monoclinic La6Ir3Ag (Cm), neutral iridium vacancy (VIr), Ir-rich by ML-r²SCAN -> formation energy before relaxation 2.24 eV
cubic TiAl (Pm-3m), neutral aluminum vacancy (VAl), Al-rich by ML-r²SCAN -> formation energy before relaxation 2.48 eV
hexagonal SnPdGa (P-62m), neutral tin vacancy (VSn), Sn-rich by ML-r²SCAN -> formation energy before relaxation 1.10 eV
6H-perovskite Ba3SmRu2O9, neutral oxygen vacancy (VO), O-rich by ML-r²SCAN -> formation energy before relaxation 4.23 eV
orthorhombic TiMn2B4 (Immm), neutral manganese vacancy (VMn), Mn-rich by ML-r²SCAN -> formation energy before relaxation 3.07 eV
Hg2Mg2ZnTe5 (I-4m2), neutral Hg vacancy, Hg-rich by ML-r2SCAN+rVV10 -> formation energy before relaxation 2.20 eV
hexagonal BiTa7O19 (P-6c2), neutral tantalum vacancy (VTa), Ta-rich by ML-r²SCAN -> formation energy before relaxation 20.4 eV
TaFe6Ge4 (R-3m), neutral Ta vacancy, Ta-rich by ML-r²SCAN -> formation energy before relaxation 1.74 eV
orthorhombic AgCuHf4 (Cmcm), neutral hafnium vacancy (VHf), Hf-rich by ML-r²SCAN -> formation energy before relaxation 2.74 eV
hexagonal La2Ni2Te (P63/mcm), neutral lanthanum vacancy (VLa), La-rich by ML-r²SCAN -> formation energy before relaxation 3.46 eV
orthorhombic ZrGe2 (Cmcm), neutral germanium vacancy (VGe), Ge-rich by ML-r²SCAN -> formation energy before relaxation 1.14 eV
monoclinic Mn2Si2As2S15 (C2/m), neutral silicon vacancy (VSi), Si-rich by ML-r2SCAN+rVV10 -> formation energy before relaxation 5.9 eV
monoclinic Ta2ZnRu6Rh3 (Pm), neutral rhodium vacancy (VRh), Rh-rich by ML-r²SCAN -> formation energy before relaxation 2.78 eV
hexagonal WRh3 (P63/mmc), neutral rhodium vacancy (VRh), Rh-rich by ML-r²SCAN -> formation energy before relaxation 2.73 eV
tetragonal Ti2Ru3Sn (P4/mmm), neutral ruthenium vacancy (VRu), Ru-rich by ML-r²SCAN -> formation energy before relaxation 1.67 eV
hexagonal Ho10In2Sn3Sb3 (P63/mcm), neutral tin vacancy (VSn), Sn-rich by ML-r²SCAN -> formation energy before relaxation 3.22 eV